Estimates from a network trained on simulations for materials that may not exist (not first-principles results):

With ML-DFT-r2SCAN, we obtain for Ba9Eu3Zn8Cu2As16Ir6 (space group C2/m) a bulk elastic modulus of 68 GPa.
Calculations on the AuSn(10-11) (P6_3/mmc)/TaAs(101) (I4_1md) interface with ML-r²SCAN+rVV10 (remark: this method failed a lab check) yield an ideal work of separation of 2.07 J/m².
With ML-DFT-HSE06, we obtain for CdAlAsS (space group R3m) an ion-clamped dielectric constant of 6.70.
Calculations on CuPd(110) on CaTiO3(100) (orthorhombic perovskite structure) with ML-r²SCAN+rVV10 (remark: this method failed a lab check) yield an ideal work of separation of 1.08 J/m².